Rough figures, taken from calculations and perturbed at random.

Approximate HSE06 with spin–orbit coupling predicts the shift of the electron barrier for Ga substituting for Si in atomic plane 3 of the interface between amorphous Ni0.50(Si,Ge)0.50 and Si0.5Ge0.5 (site 1, coordinated by 2 Ge and 2 Si, sample 1) to be about 0.41 eV.
As for the S-decorated Σ11(113) boundary in Mo (interstitial position 1), the segregation energy per defect with approximate r2SCAN comes out at -3.3 eV.
Question: For a defect pair of boron substituting for silicon and boron substituting for silicon (BSi–BSi) in sinoite (disilicon dinitride oxide) (remark: the host may rearrange around B_Si–B_Si(0)), what is the binding energy (positive if they attract) (between neutral defects) in approximate HSE06? Answer: 1.24 eV.
For reference, the approximate HSE06 transition level above valence band (-1/-2) for a defect pair of beryllium substituting for boron and magnesium substituting for boron (BeB–MgB) in boron nitride (BN) (F-43m, cubic) is 1.68 eV.
Going by approximate HSE06, the transition level above valence band (+2/+1) for Li on Be's site next to a vacancy of Be in wurtzite BeO (P63mc) (remark: Li_Be–v_Be(+2) can rearrange into a lower defect; the host may rearrange around Li_Be–v_Be(+2); Li_Be–v_Be(+1) can rearrange into a lower defect; Li_Be–v_Be can rearrange into a lower defect) should be -0.2 eV.
The approximate r2SCAN value of the lowest energy found relative to the nearest pair (charge 0, 5.06 Å apart) for a defect pair of molybdenum substituting for tungsten and oxygen substituting for sulfur (MoW–OS) in 2H-tungsten disulfide is -0.12 eV.
For the hole barrier from the lower sheet into the upper for a ZrSeS/WS2 heterobilayer (remark: this method failed a lab check: barrier for holes), the approximate r2SCAN+rVV10 with HSE06 band edges value is about 0.3 eV.
What does approximate HSE06 give for the metastable transition level below conduction band (-2/-3) of a defect pair of magnesium substituting for silicon and an interstitial hydrogen atom (Mg_{Si}–H_{i}) in beta-silicon nitride? about 2.19 eV.
Approximate r2SCAN migration barrier (in all three dimensions) for C migration by the interstitial mechanism in GaP (F-43m, zinc-blende, charge +2): about 1.2 eV.
Note that the approximate r2SCAN+rVV10 work of separation for Pm-3m TaIr3(110) on F-43m BAs(110) (remark: this method failed a lab check: work of separation) is about 3.76 J/m².
Approximate HSE06 | a defect pair of carbon substituting for nitrogen and oxygen substituting for nitrogen (CN–ON) in hexagonal boron nitride | binding energy (positive if they attract) (between neutral defects) | about 3.66 eV
In the approximate r2SCAN description of a defect pair of germanium substituting for aluminum and an aluminum monovacancy (GeAl–VAl) in corundum (alumina) (remark: Ge_Al–v_Al can rearrange into a lower defect), the transition level above valence band (-1/-2) is 1.5 eV.
When GaSe on PbFI is treated with approximate r2SCAN+rVV10 with HSE06 band edges, the electron barrier from the lower sheet into the upper is 0.87 eV.
The value we adopt for the approximate r2SCAN activation energy of diffusion of V_{Ti}-mediated Ru_{Ti} diffusion in titanium (Ti) (P63/mmc, hexagonal, hcp) is about 3.0 eV.
Question: For diffusion of interstitial antimony in titanium dioxide (TiO2) (P42/mnm, tetragonal, rutile, q=+5) (remark: r2SCAN's barrier changed by -0.58 eV from the smaller supercell to the larger, so it may not be converged in the cell's size), what is the migration barrier (within the (0 0 1) plane) in approximate r2SCAN? Answer: 1.63 eV.
